These calculated values have been blurred a little, so none is exact

| Crystal | Symmetry | System | Method | Remark | Result |
|---|---|---|---|---|---|
| zircon-type hafnium silicate | I41/amd | tin hopping between interstitial positions, net charge 0 | approximate HSE | The lowest form's or the saddle's largest moves, in the smaller cell and then in HSE06, add up to over 0.8 Å, so HSE06's value is less sure | E_m along [0 0 1] 0.08 eV |
| 4H-silicon carbide | - | C_Si–P_Si | approximate HSE | - | binding energy (isolated defects minus complex) for neutral pair from neutral constituents 0.33 eV |
| monoclinic HfO2 | P21/c | F on O's site next to Ti on Hf's site | approximate HSE | - | binding energy (isolated defects minus complex) for neutral pair from neutral constituents 2.28 eV |
| monoclinic ZrO2 | P21/c | Ga on Zr's site next to N on O's site | approximate HSE | - | binding energy (isolated defects minus complex) for neutral pair from neutral constituents 2.1 eV |
| zircon-type ZrSiO4 | - | F_O–P_Si | approximate HSE | the host may rearrange around F_O(-1) | binding energy (isolated defects minus complex) for F_O′ + P_Si^• ⇌ (F_O-P_Si)^× 1.47 eV |
| wurtzite zinc oxide | - | N_O–N_O | approximate HSE | the host may rearrange around N_O–N_O(+3) | E(3+/2+) - E_VBM 1.27 eV |
| rutile tin dioxide | P42/mnm | N_O–Nb_Sn | approximate HSE | - | binding energy (isolated defects minus complex) for N_O^× + Nb_Sn^• ⇌ (N_O-Nb_Sn)^• -0.06 eV |
| HZO | Pc | point defect W_Hf, an ordered alloy | approximate HSE | some electrons of W_Hf(-3) may be the host's own; some electrons of W_Hf(-4) may be the host's own | E(3−/4−) - E_VBM 5.14 eV |